Approximate values from a learned model for materials that may not exist (not simulated directly).

Q: What does ML-r2SCAN give for In3PtRh2Mg3 (space group #189)?
A: The reflectivity (633 nm) is 55 %.

Q: What does ML-r2SCAN give for Ti3Ta3O4 (space group #38)?
A: The lightness (L*) is 77.

Q: What does ML-r²SCAN+U shifted to the HSE06 gap give for BiNaAs2O7 (space group #62)?
A: The nc(589 nm) is 1.9.

Q: What does ML-r2SCAN give for Ti2Ru3Ta (space group #123)?
A: The ratio of bulk modulus to shear modulus is 2.2.